Estimated by a model fitted to DFT

{"compound": "fluorite CeO2", "system": "Li on Ce's site next to interstitial Na", "method": "ML-HSE06", "remark": "shallow levels aren't counted", "location of ε(0/-1) above the valence band edge [eV]": 1.32}
{"compound": "β-Ga2O3", "space_group": "C2/m", "system": "nearest-neighbour pair of substitutional Al on the Ga site and an interstitial Cu atom", "method": "surrogate HSE06", "remark": "shallow levels aren't counted", "ε(+1/-1) above the valence band maximum [eV]": 4.12}
{"compound": "SiC", "space_group": "F-43m", "system": "vanadium migration by the interstitial mechanism, 3C, charge +4", "method": "ML-r²SCAN", "migration barrier [eV]": 2.88}
{"compound": "zinc-blende ZnSe", "system": "single In atom replacing Zn with substitutional C on the Zn site as its nearest neighbour", "method": "surrogate HSE06", "remark": "shallow levels aren't counted", "position of the +1/-1 level above the VBM [eV]": 1.87}
{"compound": "monoclinic HfO2", "system": "Ba on Hf's site next to interstitial O", "method": "estimated HSE06", "binding energy at E_F = the host's own trapped hole's level [eV]": 0.13}
{"compound": "orthorhombic Si2N2O", "system": "As occupying one Si site as a nearest neighbour of an extra Li atom between lattice sites", "method": "ML-HSE06", "remark": "shallow levels aren't counted", "transition level below conduction band (0/-2) [eV]": 1.43}
{"compound": "α-Al2O3", "system": "complex of substitutional Ag on the Al sublattice and a Fe_i interstitial", "method": "ML-HSE06", "remark": "shallow levels aren't counted", "E_C − ε(0/-1) [eV]": 3.95}
{"compound": "β-Si3N4", "space_group": "P63/m", "system": "vacant N site adjacent to substitutional Sn on the Si site", "method": "ML-estimated HSE06", "binding energy (positive if they attract) (Sn_Si(0) + v_N(0) → Sn_Si–v_N(0)) [eV]": 1.97}